- monoclinic MnP2PtRb (C2/m, #12): ML-r2SCAN+rVV10 energy of formation -0.6 eV per atom
- hexagonal CaCuGa(11-24) (P6/mmm, #191): ML-r2SCAN work function 3.2 eV